# Neural-network predictions for materials that may not exist (not first-principles results)

crystal; space group; case; functional; remark; result
LuZr₂Ga₃SnO₁₁; C2/c; Oᵢ defect; ML-HSE06 hybrid DFT; further charges may be stable; (1+/0) thermodynamic transition level above the valence band edge 0.7 eV
GaSnTaO6; P-31c; neutral Sn vacancy, Sn-rich; ML-r2SCAN meta-GGA; -; defect formation enthalpy ΔHf 11.0 eV
B₁₃Si₂₈Zr₅₉ glass; -; -; ML-r2SCAN meta-GGA; a learned potential made the glass; energy of formation ΔEf -0.5 eV atom⁻¹
Si (110) covered by Ti₄P₃, with Zn segregation; -; -; ML-r2SCAN meta-GGA; -; interface energy 1.1 J m⁻²
U₂Cu₂₁Fe₆; Fm3̄m; -; ML-r2SCAN meta-GGA; -; bare plasma frequency ωpl 2.7 eV
YMn₄S₈; R3̄m; -; ML-r²SCAN+rVV10; -; bare plasma frequency ωpl 1.9 eV
largely disordered AlPd on amorphous HfO2; -; -; ML-r2SCAN meta-GGA; "a learned potential made the glass; this method failed a lab check"; effective work function (EWF) 3.8 eV
La₄SnTe₃; R3̄m; -; ML-r²SCAN+rVV10; -; bare plasma frequency ωpl 3.0 eV